Estimated by a model fitted to DFT

I4/mmm Ba₂ZrO₄(001) on a Fm3̄m hafnium oxide (111) substrate
functional: surrogate r²SCAN+rVV10
ideal work of separation (W_sep): 0.61 J m⁻²

Fd3̄m bismuth ruthenate (111) on a R3̄m HgIn(101̄4) substrate
functional: surrogate r²SCAN+rVV10
ideal work of separation (W_sep): 1.42 J m⁻²

Fm3̄m silver(110) on a Fddd titanium digermanide (010) substrate
functional: surrogate r²SCAN+rVV10
ideal work of separation (W_sep): 1.69 J m⁻²

Fm-3m Pd(111) on P212121 Ag2GeO3(001)
functional: surrogate r²SCAN+rVV10
remark: this method failed a lab check: work of separation
ideal work of separation (W_sep): 2.02 J m⁻²

Cmcm zirconium monosilicide (010) on a P4/nmm tin monoxide (001) substrate
functional: surrogate r²SCAN+rVV10
remark: this method failed a lab check: work of separation
ideal work of separation (W_sep): 1.36 J m⁻²

Pm3̄n V₃Sn(111) on a R3̄m gallium germanium telluride (0001) substrate
functional: surrogate r²SCAN+rVV10
remark: this method failed a lab check: work of separation
ideal work of separation (W_sep): 1.68 J m⁻²

P4₂/n Nb₃Si(100) on a Pm3̄m Sr₃SnO(100) substrate
functional: surrogate r²SCAN+rVV10
ideal work of separation (W_sep): 2.11 J m⁻²

Fm-3m NaI(100) on F-43m GaSb(100)
functional: surrogate r²SCAN+rVV10
ideal work of separation (W_sep): 0.37 J m⁻²

Fm-3m Cs2SnCl6(110) on Fd-3m La2Hf2O7(110)
functional: surrogate r²SCAN+rVV10
ideal work of separation (W_sep): 0.54 J m⁻²

P3̄m1 silicon ditelluride (0001) on an Im3̄m tungsten(100) substrate
functional: surrogate r²SCAN+rVV10
ideal work of separation (W_sep): 3.38 J m⁻²

R3̄m bismuth selenide (0001) on a P4₂/nmc zirconia(100) substrate
functional: surrogate r²SCAN+rVV10
ideal work of separation (W_sep): 0.48 J m⁻²

CuPd(110) on KTaO3(110) (cubic perovskite structure)
functional: surrogate r²SCAN+rVV10
remark: this method failed a lab check: a work of adhesion's change between two substrates
separation work: 0.9 J m⁻²

P6₃/mmc chromium aluminum carbide (101̄0) on a P6/mmm YGa₂(101̄1) substrate
functional: surrogate r²SCAN+rVV10
ideal work of separation (W_sep): 1.97 J m⁻²

Pmc21 ScAlN2(010) [wurtzite (10-10)] on Pnma SrHfO3(001)
functional: surrogate r²SCAN+rVV10
ideal work of separation (W_sep): 2.15 J m⁻²

CoAl(110) on C-ended WC(0001) (tungsten carbide structure)
functional: surrogate r²SCAN+rVV10
remark: this method has passed no lab check, and failed one on pairs that react
separation work: 5.59 J m⁻²

I4/mcm Ta5Si3(101) on Cmcm ZrSi(001)
functional: surrogate r²SCAN+rVV10
ideal work of separation (W_sep): 4.43 J m⁻²